Estimates for ideal, clean interfaces

Q: What does surrogate r2SCAN+rVV10 give for the Pt(100)/OsSb2(010) interface (remark: this method failed a lab check: work of separation)?
A: The work of separation is 3.1 J/m².

Task: estimate the surrogate r2SCAN+rVV10 result for the Y2SiO5(20-1)/Ag2GeO3(001) interface.
Answer: work of separation 1.5 J/m²

Task: estimate the surrogate r2SCAN+rVV10 result for the WTe2(001)/ScSi(111) interface.
Answer: work of separation 0.7 J/m²

Task: estimate the surrogate r2SCAN+rVV10 result for the ZrIr3(100)/TaMoN(001) interface.
Answer: work of separation 3.2 J/m²

Q: What does surrogate r2SCAN+rVV10 give for the TiGa3(001)/Ti2AlN(0001) interface?
A: The work of separation is 4.5 J/m².

Task: estimate the surrogate r2SCAN+rVV10 result for the CuAu(110)/ScF3(110) interface (remark: this method failed a lab check: work of separation).
Answer: work of separation 0.4 J/m²

Q: What does surrogate r2SCAN+rVV10 give for the Zr3O(0001)/Ca4Sb2O(001) interface (remark: this method failed a lab check: work of separation)?
A: The work of separation is 1.4 J/m².

Task: estimate the surrogate r2SCAN+rVV10 result for the Ru2Si(010)/Zr3GeO8(001) interface (remark: this method failed a lab check: work of separation).
Answer: work of separation 1.5 J/m²

Q: What does surrogate r2SCAN+rVV10 give for the TbHg(111)/Ni3C(01-12) interface?
A: The work of separation is 3.6 J/m².

Q: What does surrogate r2SCAN+rVV10 give for the AlTi4N3(0001)/TiN(100) interface?
A: The work of separation is 3.2 J/m².

Task: estimate the surrogate r2SCAN+rVV10 result for K(110) on BN(110) (zinc blende structure) (remark: this method failed its lab check).
Answer: work of separation 0.9 J/m²

Q: What does surrogate r2SCAN+rVV10 give for Pm-3m TmIn3(100) on Pm-3m TiRu(110)?
A: The work of separation is 3.1 J/m².